Learned estimates of DFT results for known or invented materials.

1. NaDySe2 (space group R-3m), Cu on Dy's site, in the growth that favours it most: ML-r2SCAN+rVV10 with HSE06 band edges (remark: further charges may be stable) ΔHf (EF = E_VBM + Eg/2) 0.81 eV
2. monoclinic Ag5AlS4 (space group Cc, No. 9), S self-interstitial (S_i), under the most favorable growth conditions for the defect: ML-r2SCAN+rVV10 with HSE06 band edges (remark: further charges may be stable) ΔHf (EF = E_VBM + Eg/2) 1.10 eV